Surrogate-model predictions

We ran ML-predicted r2SCAN+rVV10 on Al3Sc(111) on top of scheelite-type PbWO4(101) (remark: this method failed a lab check: a work of adhesion's change between two substrates) and found that its work of separation is 0.7 J/m².
When Pnnm RuSb2(010) on Pna21 BiInO3(010) is calculated with ML-predicted r2SCAN+rVV10, the work of separation is 1.1 J/m².
When a film of Fm-3m Co(100) on Fd-3m TiW(110) [bcc (110)] is calculated with ML-predicted r2SCAN+rVV10, the work of separation is 5.7 J/m².
When a film of I4/mcm TlInSe2(100) on Fd-3m Ge(111) is calculated with ML-predicted r2SCAN+rVV10, the work of separation is 1 J/m².